Sr2Mo2O5 (space group C2/m), (001) surface | ML-r2SCAN | workfunction 2.5 eV
P3121 BeF2(10-10) on Cmcm TiSi2(021) | ML-r2SCAN+rVV10 (remark: this method failed a lab check) | work of separation W_sep 0.9 J m⁻²